Output of a DFT surrogate for real and hypothetical materials.

KAsF$_{6}$ (space group P4$_{2}$/mcm, #132) | ML-HSE06 | electronic permittivity 1.9
Ga$_{2}$S$_{3}$ (space group I4$_{1}$/amd, #141) | ML-HSEsol | electronic permittivity 6.0
KCoRhSe3 (space group P21) | ML-HSE06 | electronic permittivity 7.6
Hg8TePb3Se5S5 (space group C2/c) | ML-r2SCAN | electronic permittivity by r2SCAN 10
Na$_{2}$AgSiO$_{4}$ (space group C2/c, #15) | ML-r2SCAN | electronic permittivity 4.1
Sr$_{9}$Bi$_{2}$Te$_{6}$ (space group P2$_{1}$/c, #14) | ML-r2SCAN and r2SCAN+rVV10 | electronic permittivity 6.5
K$_{3}$NiPd$_{3}$O$_{8}$ (space group C2/m, #12) | ML-HSE06 | electronic permittivity 5.0
K$_{4}$Rb$_{2}$AlP$_{3}$ (space group P4$_{2}$nm, #102) | ML-HSE06 | electronic permittivity 4.9
Sc$_{2}$Zn$_{6}$Sn$_{3}$GeN$_{12}$ (space group Pc, #7) | ML-HSE06 | electronic permittivity 5.9
TmBe2H7 (space group P41212) | ML-HSE06 | electronic permittivity 4.7
V$_{2}$O$_{3}$(SO$_{4}$)$_{2}$ (space group C2/c, #15) | ML-r2SCAN | electronic permittivity 3.9
CsSO$_{2}$F (space group P2$_{1}$/m, #11) | ML-r2SCAN | electronic permittivity by r2SCAN 2.3
NiFe$_{2}$O$_{4}$ (space group I4$_{1}$/amd, #141) | ML-r2SCAN and HSE06 | electronic permittivity 5.2
CuO$_{2}$ (space group P2$_{1}$/c, #14) | ML-HSE06 | electronic permittivity 7.6
Mn$_{3}$CrO$_{6}$ (space group R-3, #148) | ML-r2SCAN+U and HSE06 | electronic permittivity 6.0
Ba8Zr3Sb4O24 (space group Pm-3m) | ML-HSE06 | electronic permittivity 4.0
NiIn$_{2}$O$_{5}$ (space group C2/m, #12) | ML-HSE06, on the structure from r2SCAN+U | electronic permittivity 5.4
ZnC$_{2}$O$_{4}$ (space group P2$_{1}$/c, #14) | ML-HSE06 | electronic permittivity 2.9
Be$_{4}$InGeTeAs$_{3}$ (space group P-1, #2) | ML-HSE06 | electronic permittivity 11
NaAlSi$_{2}$O$_{6}$ (space group C2/c, #15) | ML-HSE06 | electronic permittivity 2.7
BeNiCr$_{2}$O$_{5}$ (space group Pbam, #55) | ML-r2SCAN | electronic permittivity 5.1
YIn$_{7}$Te$_{7}$Se$_{4}$S (space group C2/c, #15) | ML-r2SCAN | electronic permittivity by r2SCAN 7.4
Y$_{3}$BiO$_{7}$ (space group P3, #143) | ML-HSE06 | electronic permittivity 4.1
Ba$_{3}$MgNb$_{6}$O$_{19}$ (space group P1, #1) | ML-HSE06 | electronic permittivity 4.5
AgLiAl2Te4 (space group I-42m) | ML-HSE06 | electronic permittivity 6.5
GdBi17As6Te18 (space group P1) | ML-r2SCAN | electronic permittivity by r2SCAN 22
RbK3Cu12Te8 (space group Pm) | ML-r2SCAN | electronic permittivity by r2SCAN 9
ordered Sc$_{0.25}$Ga$_{0.75}$N (space group I-43m, #217) | ML-r2SCAN | electronic permittivity by r2SCAN 6.2
RbLi3Al2O5 (space group Cmcm) | ML-HSE06 | electronic permittivity 2.7
ZnSnP$_{14}$ (space group Pnma, #62) | ML-r2SCAN | electronic permittivity by r2SCAN 9
Ca4Sn12Te3Se12O (space group Pm) | ML-r2SCAN and r2SCAN+rVV10 | electronic permittivity 15
K$_{2}$SrSnO$_{4}$ (space group Pca2$_{1}$, #29) | ML-r2SCAN | electronic permittivity by r2SCAN 3.0